Neural-network predictions (not simulated directly).

Calculations on a neutral N vacancy in Ba2TaN3 [C2/c] (N-rich) with ML-r2SCAN yield a defect formation enthalpy ΔHf of 3.7 eV. Calculations on V_Y⁰ in Y2Ni3Zn [R-3m, no. 166] (Y-rich growth conditions) with ML-r2SCAN yield a defect formation enthalpy ΔHf of 1.7 eV. Calculations on V_O⁰ in Sm2OCl4 [C2/c, no. 15] (O-rich growth conditions) with ML-r2SCAN yield a defect formation enthalpy ΔHf of 6.8 eV. With ML-r2SCAN, we obtain for V_Ag⁰ in Nb8OAg3 [C2/m, no. 12] (Ag-rich growth conditions) a defect formation enthalpy ΔHf of 1.4 eV. With ML-r2SCAN, we obtain for V_Cu⁰ in CuAlSe2 [I-42d, no. 122] (Cu-rich growth conditions) a defect formation enthalpy ΔHf of 0.2 eV. With ML-r²SCAN+rVV10, we obtain for V_Pd⁰ in PdAl2O4 [Fd-3m, no. 227] (Pd-rich growth conditions) a defect formation enthalpy ΔHf of 1.2 eV. Calculations on V_Se⁰ in Rb2Sc3InSe6 [C2/m, no. 12] (Se-rich growth conditions) with ML-r2SCAN yield a defect formation enthalpy ΔHf of 4.0 eV. With ML-LDA, we obtain for a neutral Ge vacancy in MgGa2Ge [P4/mmm] (Ge-rich) a defect formation enthalpy ΔHf of 0.0 eV. With ML-r2SCAN, we obtain for V_Sr⁰ in Sr2Cu2Si [C2/c, no. 15] (Sr-rich growth conditions) a defect formation enthalpy ΔHf of 1.8 eV. With ML-r2SCAN, we obtain for V_Co⁰ in CoPt3Si8 [Pm-3m, no. 221] (Co-rich growth conditions) a defect formation enthalpy ΔHf of 2.8 eV. With ML-r²SCAN+rVV10, we obtain for V_Te⁰ in chalcopyrite LiAlTe2 (Te-rich growth conditions) a defect formation enthalpy ΔHf of 3.2 eV. With ML-r²SCAN+rVV10, we obtain for V_S⁰ in Cs2GeS3 [Cmce, no. 64] (S-rich growth conditions) a defect formation enthalpy ΔHf of 1.8 eV. With ML-r²SCAN+U, we obtain for V_O⁰ in AgMn2O3 [P1, no. 1] (O-rich growth conditions) a defect formation enthalpy ΔHf of 3.1 eV. Calculations on V_Zn⁰ in ZnP2 [Pna21, no. 33] (Zn-rich growth conditions) with ML-r2SCAN yield a defect formation enthalpy ΔHf of 3.2 eV. Calculations on a neutral P vacancy in Al4As3P [Pmm2] (P-rich) with ML-r²SCAN+rVV10 yield a defect formation enthalpy ΔHf of 4.7 eV. Calculations on a neutral Fe vacancy in Ca3ZrFe2Se2S4 [I-42m] (Fe-rich) with ML-r2SCAN yield a defect formation enthalpy ΔHf of -0.2 eV.